ML-r2SCAN+rVV10 predicts that Al(111) on In2O3(0001) (corundum structure) (remark: this method failed a lab check) has an interface separation energy of 1.52 J m-2.
ML-r2SCAN+rVV10 predicts that Pb(001) on Si-ended RuSi(111) (caesium chloride structure) (remark: this method failed a lab check) has an interface separation energy of 1.46 J m-2.
ML-r2SCAN+rVV10 gives Ni(001) deposited on Sc-terminated ScB2(0001) (remark: this method failed a lab check) an interface separation energy of 4.59 J m-2.
ML-r2SCAN+rVV10 predicts that Mg(0001) deposited on brookite-structured TiO2(110) (remark: this method failed a lab check) has an interface separation energy of 1.43 J m-2.
ML-r2SCAN+rVV10 gives Os(0001) deposited on Li3PO4(110) (remark: this method failed a lab check) an interface separation energy of 0.67 J m-2.
ML-r2SCAN+rVV10 gives CuPd(110) deposited on W5Si3(101) (remark: this method failed a lab check) an interface separation energy of 3.94 J m-2.
ML-r2SCAN+rVV10 gives Mo(110) deposited on C54-structured TiSi2(010) (remark: this method failed a lab check) an interface separation energy of 4.31 J m-2.
ML-r2SCAN+rVV10 gives Ta(110) deposited on SnO2(101) (remark: this method failed a lab check) an interface separation energy of 4.58 J m-2.
ML-r2SCAN+rVV10 gives TiN(001) on ZrO2(001) (baddeleyite structure) (remark: this method failed a lab check) an interface separation energy of 1.37 J m-2.
ML-r2SCAN+rVV10 gives Pt(111) deposited on Si-terminated W5Si3(110) (remark: this method failed a lab check) an interface separation energy of 4.19 J m-2.
ML-r2SCAN+rVV10 predicts that Ag(111) deposited on CaTiO3(001) (remark: this method failed a lab check) has an interface separation energy of 0.72 J m-2.
ML-r2SCAN+rVV10 predicts that Ti(0001) deposited on Li2CO3(001) (remark: this method failed a lab check) has an interface separation energy of 1.13 J m-2.
ML-r2SCAN+rVV10 predicts that Pd(111) on B-ended HfB2(0001) (aluminium diboride structure) (remark: this method failed a lab check) has an interface separation energy of 4.65 J m-2.
ML-r2SCAN+rVV10 predicts that Ag(001) deposited on ZnWO4(010) (remark: this method failed a lab check) has an interface separation energy of 0.68 J m-2.
ML-r2SCAN+rVV10 predicts that Cr(110) on NiSi(210) (MnP structure) (remark: this method failed a lab check) has an interface separation energy of 3.76 J m-2.
ML-r2SCAN+rVV10 predicts that Ce(001) on TiB(210) (FeB structure) (remark: this method failed a lab check) has an interface separation energy of 3.05 J m-2.